Machine-learning estimates, not calculations

| Crystal | Symmetry | Case | Theory | Migration barrier [eV] |
|---|---|---|---|---|
| ZrO2 | P42/nmc | Ni migration by the interstitial mechanism, tetragonal, charge +2 | ML-predicted r2SCAN meta-GGA | 2.3 |
| GaSb | F-43m | Li migration by the vacancy mechanism, zinc-blende, on Ga's site, paired with a vacancy of Ga, charge -1 | surrogate HSE06 hybrid DFT | 1.55 |
| SiC | P63mc | vanadium migration by the interstitial mechanism, 4H, charge +2 | ML-estimated HSE06 hybrid DFT | 3.19 |
| rhombohedral YOF | - | interstitial N (Nᵢ) diffusion, singly negative | estimated r2SCAN meta-GGA | 1.77 |